| Formula | Space group | System | Theory | Remark | Result |
|---|---|---|---|---|---|
| VPt₃/AlN(101̄0) Schottky contact | - | - | ML-r²SCAN with HSE06 band edges | this method failed a lab check | n-SBH 3.00 eV |
| BaHf₂Si₂As₂O₁₄ | P1̄ | (010) surface | ML-r2SCAN | - | valence band maximum below the vacuum level 7.11 eV |
| Y4Mg3Au | P4/mmm | - | ML-r2SCAN | - | predicted electronic band gap 0.00 eV |
| As₂Se₃ | P2₁/c | S_{As} | ML-r²SCAN+rVV10 with HSE06 band edges | further charges may be stable | (+/0) donor level above the valence band 0.90 eV |
| interface between Ag(001) and lithium niobate-structured LiTaO₃(101̄0) | - | - | ML-r²SCAN+rVV10 with HSE06 band edges | - | n-SBH 1.36 eV |
| HfPt₃/c-BN(001) Schottky contact | - | - | ML-r2SCAN | - | specific interfacial energy 4.35 J m⁻² |
| C10H10Cl2N2Si | P-1 | - | ML-r²SCAN+rVV10 | - | formation enthalpy -0.19 eV per atom |
| Zr₃Sr₁₀Au₂ intermetallic | P3m1 | - | ML-PBEsol | - | predicted electronic band gap 0.00 eV |
| gallium tin oxide Ga₂SnO₄ | Ama2 | (010) surface, from the bulk band edges | ML-r2SCAN | - | valence band maximum below the vacuum level 6.65 eV |
| Hf3Ti3Al2 | Pmmm | - | ML-r2SCAN | - | unscreened plasma frequency 2.59 eV |
| KAgAl | Pnma | neutral K vacancy, K-rich | ML-r2SCAN | - | formation energy 0.93 eV |
| hafnium scandium zinc silicide Hf₆Sc₆Zn₅Si₆ | C2/m | - | ML-r2SCAN | - | unscreened plasma frequency 2.15 eV |
| amorphous Ge13Sb14Te73 | - | - | ML-r²SCAN with HSE06's shift | a learned potential made the glass; this method failed a lab check | predicted optical gap E_opt from Tauc extrapolation 0.55 eV |
| WBO₃ | R3̄c | - | ML-r2SCAN | - | predicted electronic band gap 1.55 eV |
| TiNbRe₂ intermetallic | Fm3̄m | (211) surface | ML-r2SCAN | - | γ_surf 3.42 J m⁻² |
| Li₂CaGeO₄ | I4̄2m | N_{O} | ML-r²SCAN with HSE06 band edges | further charges may be stable | (0/-) acceptor level above the valence band 2.85 eV |